| Crystal | Symmetry | Functional | Current spin polarization [%] |
|---|---|---|---|
| LiHf8Ga2Cu5W2 | P-42m | ML-DFT-r2SCAN | 0 |